Values estimated by a neural network (not simulated directly):

ML-r²SCAN+rVV10 with HSE06 band edges run on fcc Au(100)/hexagonal CaAgP(10-10) interface (remark: this method failed a lab check) finished: Schottky barrier Φn = 0.19 eV
ML-r²SCAN+rVV10 with HSE06 band edges run on tetragonal MoO2(100)/γ-Sr2GeSe4(100) interface (remark: this method failed a lab check) finished: Schottky barrier Φn = 2.07 eV
ML-r²SCAN+rVV10 with HSE06 band edges run on trigonal Sb2Te(0001)/cubic C(110) interface (remark: this method failed a lab check) finished: Schottky barrier Φn = 3.91 eV
ML-r²SCAN+rVV10 with HSE06 band edges run on cubic TiN(100)/tetragonal SrAu2O4(112) interface (remark: this method failed a lab check) finished: Schottky barrier Φn = 1.25 eV
ML-r²SCAN+rVV10 with HSE06 band edges run on Fm-3m Co2FeAl(111) on Cmce BaB2Se6(001) (remark: this method failed a lab check) finished: Schottky barrier Φn = 1.35 eV
ML-r²SCAN+rVV10 with HSE06 band edges run on α-Pa(110)/rock-salt KF(100) interface (remark: this method failed a lab check) finished: Schottky barrier Φn = 1.13 eV
ML-r²SCAN+rVV10 with HSE06 band edges run on Fm-3m Ag(110) on P2/c ScTaO4(110) (remark: this method failed a lab check) finished: Schottky barrier Φn = 1.67 eV
ML-r²SCAN+rVV10 with HSE06 band edges run on tetragonal Hf3Si2(110)/tetragonal TeO2(110) interface (remark: this method failed a lab check) finished: Schottky barrier Φn = 1.66 eV